Estimates from a network trained on simulations for materials that may not exist (not first-principles results):

[ML-r2SCAN] amorphous SiO2/HfO2 stack with a layer of niobium oxide (remark: a learned potential made the glass; this method failed a lab check; the HfO2 is largely crystalline): shift in threshold voltage = -0.238 V
[ML-r2SCAN+rVV10] SrO(100) [Fm-3m] grown on Nb2O5(100) [C2/c] (remark: this method failed a lab check): work of separation = 1.24 J m-2
[ML-r2SCAN] NbCr2(111) (Fd-3m, cubic): WF = 3.73 eV
[ML-r2SCAN+rVV10 with HSE06 band edges] Ag2In2Te3S (C2, monoclinic), F on the Te site (FTe), at the defect's most favorable μ limit (remark: further charges may be stable): energy of defect formation with the Fermi level at the gap centre = 1.41 eV
[ML-r2SCAN with HSE06 band edges] HfSn contact to F-terminated diamond(111) (remark: this method failed a lab check): barrier height ΦBn = 0.48 eV
[ML-r2SCAN] Ba4La2Cu6O13 (Fmmm, orthorhombic), neutral vacancy on the La sublattice (VLa), lanthanum chemical potential at its upper limit: E_form = 11.33 eV
[ML-r2SCAN+rVV10 with HSE06 band edges] InAs(110) [F-43m] contacted by TiC(100) [Fm-3m] (remark: this method failed a lab check): barrier height ΦBn = -0.42 eV
[ML-r2SCAN] ZnAlF5 (P1): electronic contribution to the dielectric constant = 2.08
[ML-RPBE] H34C31O7(1-11) (P-1, triclinic): RPBE adsorption energy of H = 0.36 eV
[ML-r2SCAN+rVV10] TlCsPbSnBr2Cl4(011) (P21/m, monoclinic): ionization potential (IP) = 6.11 eV
[ML-r2SCAN] GaVO4 (gallium vanadate) (Cc, monoclinic): formation enthalpy = -2.29 eV per atom
[ML-r2SCAN] KNi4O6 (P21/m): shear modulus of elasticity = 53 GPa
[ML-r2SCAN+rVV10] K6Hf6Mn3In2Te10 (P4/mmm, tetragonal): predicted energy gap = 0.00 eV
[ML-r2SCAN] Co13Cu3 (I4/mcm, tetragonal): incompressibility = 200 GPa
[ML-r2SCAN] La2AuC2 (C2/c, monoclinic): formation enthalpy = -0.52 eV per atom
[ML-r2SCAN+rVV10] 1L-BiOCl contacted by Cd(0001): work of adhesion W_adh for rigid separation = 0.31 J m-2